Learned estimates of DFT results for possibly hypothetical materials (not simulated directly):

With ML-r²SCAN+rVV10 with HSE06 band edges, we obtain for a cubic ScPt$_{3}$(100)/perovskite GdGaO$_{3}$(001) stack (remark: this method failed a lab check; 4f levels left out) an E$_{c}$ − E$_{F}$ at the interface of 2.66 eV.